Properties predicted by machine learning for materials that may not exist (not simulated directly)

Q: What does ML-r²SCAN give for Al5Ni2Zn (I4/mmm, #139)?
A: The G-modulus is 67 GPa.